A fitted model's guesses for possibly hypothetical materials (not simulated directly).

With ML-HSE06 with spin–orbit coupling, we obtain for the Zn0.375Hg0.625Te/Mg0.1875Cd0.8125Te interface on MgSe(001) (remark: this method failed a lab check) a hole barrier from the first layer into the second of 0.4 eV.

With ML-DFT (r2SCAN), we obtain for cubic LaPd15Bi4 [#225] (remark: without LO-TO splitting) a highest zone-center phonon of 178 cm-1.